| compound | space group | system | functional | remark | result |
|---|---|---|---|---|---|
| Pd<sub>2</sub>Mo<sub>3</sub>SeF<sub>18</sub> | #12 | - | ML-r2SCAN+U | - | hole mass 9.2 m_e |
| Zn0.625Cd0.375S0.5Se0.5/In0.3125Al0.6875As0.1875P0.8125 on Al0.9375Ga0.0625As(001) | - | - | ML-HSE06 + SOC | this method failed a lab check | hole barrier from the first layer into the second -0.49 eV |
| MnSrSiO<sub>5</sub> | #43 | - | ML-r2SCAN+rVV10 | - | bulk modulus 142 GPa |
| Zn<sub>3</sub>Sr<sub>10</sub>Ge<sub>11</sub>O<sub>35</sub> | #15 | interstitial O (O<sub>i</sub>) | ML-r2SCAN with HSE06 band edges | further charges may be stable | transition level above valence band (+1/0) 0.99 eV |
| Zn0.5625Cd0.4375Se/Zn0.4375Cd0.3125Mg0.25Se on Zn0.875Cd0.125Se(001) | - | - | ML-HSE06 + SOC | this method failed a lab check | electron barrier from the first layer into the second 0.19 eV |
| diiridium phosphide/indium phosphide (001) Schottky contact | - | - | ML-r2SCAN | - | interface energy 0.75 J/m² |
| Y<sub>4</sub>ScCa<sub>3</sub> | #123 | - | ML-r2SCAN | - | plasma frequency 1.86 eV |
| Ba<sub>4</sub>P<sub>2</sub>O | #139 | P_Ba + Ba_P antisite pair, charge: 0 | ML-r2SCAN+rVV10 | - | energy to exchange two nearby atoms 5.30 eV |
| a-Si<sub>0.49</sub>Ti<sub>0.46</sub>Y<sub>0.05</sub>O<sub>0.99</sub>N<sub>0.66</sub> | - | - | ML-r2SCAN | a learned potential made the glass | formation energy -2.19 eV/atom |
| BiIr2Y5 | I4/mcm | - | ML-r2SCAN | - | estimated band gap 0.00 eV |
| BaSe<sub>2</sub>O<sub>5</sub> | #14 | - | ML-r2SCAN | - | static dielectric constant 9.5 |
| amorphous Zr51Si49 oxynitride with 20% N | - | - | ML-r2SCAN with HSE06's shift | a learned potential made the glass; this method failed a lab check | estimated Tauc gap 4.12 eV |